Surrogate-model predictions

Compound; Method; Remark; Work of separation [J/m²]
lanthanum oxyorthosilicate (100) (P2_1/c) on top of KPrO2 (10-14) (R-3m); ML-estimated r2SCAN+rVV10; -; 1.1
P-62m Pt2Ge(10-10) on P21/m TiS3(001); ML-estimated r2SCAN+rVV10; this method failed a lab check: work of separation; 0.8
P4132 Mo3Al2C(110) on P63/mmc Zn(0001); ML-estimated r2SCAN+rVV10; -; 2.7
YGe (001) (Cmcm) on top of zinc oxide (10-10) (P6_3mc); ML-estimated r2SCAN+rVV10; this method failed a lab check: work of separation; 2.3
Ti5Se4 (110) (I4/m) on top of titanium diboride (10-11) (P6/mmm); ML-estimated r2SCAN+rVV10; -; 1.5
thallium (0001) (P6_3/mmc) on top of Ni3Sn4 (100) (C2/m); ML-estimated r2SCAN+rVV10; -; 1.8
ruthenium aluminide (110) (Pm-3m) on top of sodium iodide (100) (Fm-3m); ML-estimated r2SCAN+rVV10; this method failed a lab check: work of separation; 0.6
cadmium (10-11) (P6_3/mmc) on top of ruthenium aluminide (110) (Pm-3m); ML-estimated r2SCAN+rVV10; -; 2.6
aluminum (111) (Fm-3m) on top of Ti3InN (111) (Pm-3m); ML-estimated r2SCAN+rVV10; -; 2.9
Fd-3m Lu2Ti2O7(110) on Cc Cu2SiS3(010); ML-estimated r2SCAN+rVV10; -; 1.1
titanium disilicide (010) (C54 type)/AgMg (110) interface; ML-estimated r2SCAN+rVV10; this method has passed no lab check, and failed one on pairs that react; 2
LuPd (100) (Pm-3m) on top of RuGa2 (111) (Fddd); ML-estimated r2SCAN+rVV10; this method failed a lab check: work of separation; 3.2